Estimated by a model fitted to DFT

ML-estimated r²SCAN+rVV10 run on Fm-3m La(111) on R-3m B13C2(0001) finished: separation work = 3.84 J m⁻²
ML-estimated r²SCAN+rVV10 run on P-3m1 MgBe2N2(0001)/Cmcm TlI(010) finished: separation work = 0.33 J m⁻²
ML-estimated r²SCAN+rVV10 run on P6_3/mmc Pr(0001)/Cmce FeSi2(110) (remark: this method failed a lab check: work of separation) finished: separation work = 3.6 J m⁻²
ML-estimated r²SCAN+rVV10 run on P-3m1 Sc2C(0001)/Cmcm ScSi(111) finished: separation work = 2.33 J m⁻²
ML-estimated r²SCAN+rVV10 run on P6_3/mmc NbSe2(0001)/P4_2/mnm Ti2N(110) finished: separation work = 3.02 J m⁻²
ML-estimated r²SCAN+rVV10 run on Fm-3m NiSi2(111)/I4_1/amd Mo2N(100) finished: separation work = 2.73 J m⁻²
ML-estimated r²SCAN+rVV10 run on Fm-3m Pb(111) on R-3m TlBiS2(0001) (remark: this method failed a lab check: work of separation) finished: separation work = 0.36 J m⁻²
ML-estimated r²SCAN+rVV10 run on Pnma Cs2S(100)/Pna2_1 MgSiN2(010) finished: separation work = 0.55 J m⁻²
ML-estimated r²SCAN+rVV10 run on P63/mcm Hf5Ge3(0001) on Fm-3m Au(111) finished: separation work = 3.57 J m⁻²
ML-estimated r²SCAN+rVV10 run on F-43m AlAs(110)/I4/mmm Sr3Ti2O7(001) finished: separation work = 1.07 J m⁻²
ML-estimated r²SCAN+rVV10 run on P6/mmm TaB2(10-12)/F-43m AlP(110) (remark: this method failed a lab check: work of separation) finished: separation work = 2.07 J m⁻²
ML-estimated r²SCAN+rVV10 run on interface between In(101) and TaSi2(10−11) (remark: this method has passed no lab check, and failed one on pairs that react) finished: ideal work of separation (W_sep) = 1.7 J m⁻²